Surrogate-model predictions

Calculations on the tin–boron complex (Sn<sub>Hf</sub>–B<sub>Hf</sub>) in baddeleyite-type hafnium dioxide with ML-estimated HSE06 hybrid DFT yield a binding energy of the complex for E<sub>F</sub> = E<sub>v</sub> + E<sub>g</sub>/2 (positive = bound) of 0.27 eV.